These calculated values have been blurred a little, so none is exact.

For interstitial germanium (Ge_i) diffusion in orthorhombic yttrium trifluoride (Pnma, #62, net charge +4), the upper-bound estimate of the three-dimensional migration energy barrier at the approximate r2SCAN level of theory is about 2.45 eV.
The approximate r²SCAN+rVV10 with HSE06 band edges value of the conduction band step from Mo0.75W0.25S2 to HfSeS for HfSeS on Mo0.75W0.25S2 is about -0.45 eV.
The approximate r2SCAN prediction for the (+/0) donor level above the valence band of Sn on C's site next to Sn on C's site in C (Fd-3m) (remark: Sn_C–Sn_C(+1) may not be converged; Sn_C–Sn_C(0) may not be converged) is about 1.0 eV.
Applied to Cd0.5Mg0.5Se0.9375Te0.0625/Mg0.5Zn0.5Te grown on Zn0.9375Cd0.0625Te(001), approximate HSE06 + spin-orbit coupling gives the valence band step from Zn0.5Mg0.5Te to Cd0.5Mg0.5Se0.9375Te0.0625 as -0.9 eV.
For the barrier to migration along the (0 0 1) plane for interstitial silver (Ag_i) diffusion in corundum aluminium oxide (R-3c, #167, singly positive), the approximate HSE06 value is about 1.89 eV.
For the valence band step from RbTbSe2 to Ca3PN of cubic antiperovskite Ca3PN(110) on top of rhombohedral RbTbSe2(10-14) (remark: 4f levels left out), approximate r²SCAN+rVV10 with HSE06 band edges yields about 2.70 eV.
In this work, the barrier to migration along the (0 0 1) plane for B migration by the interstitial mechanism in YOF (R-3m, rhombohedral, charge -1) (remark: At the lowest form the closed shell isn't the lowest electronic state) at the approximate r2SCAN level is 1.32 eV.
The approximate r2SCAN value of the 3D migration barrier for Zr migration by the vacancy mechanism in TaN (P-6m2, WC-type, on Ta's site, paired with a vacancy of Ta) is about 4.33 eV.
In the approximate r2SCAN description of Ga migration by the interstitial mechanism in CaF2 (Fm-3m, fluorite-type, charge +1), the 3D migration barrier is about 0.77 eV.
Going by approximate PBE0, the (3-/5-) transition level above the valence band for an aluminum dopant on an yttrium site neighboring a germanium dopant on an yttrium site in cubic yttrium(III) oxide (remark: some electrons of Al_Y–Ge_Y(-3) may be the host's own; some electrons of Al_Y–Ge_Y(-5) may be the host's own; Al_Y–Ge_Y(-5) may not be converged) should be 5.84 eV.
Approximate r2SCAN 3D migration barrier for interstitial tungsten (W_i) diffusion in anatase titania (I4_1/amd, #141, net charge +4): about 2.69 eV.
If approximate r2SCAN is used for platinum-vacancy-assisted migration of platinum-site molybdenum in platinum, the resulting 3D migration barrier is about 2.9 eV.
For a system consisting of an oxygen dopant on a sulfur site neighboring a tantalum dopant on a tungsten site in 2H-tungsten disulphide, the approximate r2SCAN ΔE relative to the closest pair (lowest found, q = -1, d = 5.06 Å) is about 0.3 eV.
With the approximate r2SCAN functional, the barrier to migration along the (0 0 1) plane for selenium-vacancy-assisted migration of selenium-site sulfur in bulk 2H-tungsten diselenide (P6_3/mmc, #194, net charge 0) works out to about 3.33 eV.
Using approximate r²SCAN with HSE06 band edges, we find that the ΦBp for the AlGaAs2(110)/NiBi2 interface (remark: this method failed its lab check) is about 0.96 eV.
Note that the approximate HSE06 (0/2-) transition level below the conduction band for Be on Ga's site next to Zn on Ga's site in CuAu-I ordered InGaAs2 (P-4m2, an ordered alloy) (remark: at or just beyond a band edge in HSE06) is 0.6 eV.
The predicted valence band step from MgS0.5Te0.5 to ZnTe for ZnTe/MgS0.5Te0.5 on GaSb(001), using approximate HSE06 + spin-orbit coupling, is about 0.78 eV.
